According to ML-DFT (r2SCAN), ZnTiZr4 (space group P4/mmm, No. 123) has a volume-normalized absorption cross section of a small nanosphere in water (700–1350 nm) of 4.61 μm²/μm³. At the ML-DFT (r2SCAN) level, ScVP4In2 (space group P4/mmm, No. 123) shows a volume-normalized absorption cross section of a small nanosphere in water (700–1350 nm) of 5.03 μm²/μm³. At the ML-r2SCAN+rVV10 level, Ni3CaBa2Sb4 (space group P-4m2, No. 115) shows a volume-normalized absorption cross section of a small nanosphere in water (700–1350 nm) of 11.2 μm²/μm³. According to ML-DFT (r2SCAN), Mo7Ni (space group Cmmm, No. 65) has a volume-normalized absorption cross section of a small nanosphere in water (700–1350 nm) of 2.85 μm²/μm³. According to ML-DFT (r2SCAN), Ba2Pt5B4 (space group C2/m) has a volume-normalized absorption cross section of a small nanosphere in water (700–1350 nm) of 6.20 μm²/μm³. According to ML-DFT (r2SCAN), PtNiWTi (space group P4mm, No. 99) has a volume-normalized absorption cross section of a small nanosphere in water (700–1350 nm) of 3.32 μm²/μm³. According to ML-DFT (r2SCAN), Y3Co7Si2 (space group R-3m) has a volume-normalized absorption cross section of a small nanosphere in water (700–1350 nm) of 4.28 μm²/μm³. At the ML-DFT (r2SCAN) level, Sc3Rh9Y3P2 (space group P-62m, No. 189) shows a volume-normalized absorption cross section of a small nanosphere in water (700–1350 nm) of 4.54 μm²/μm³.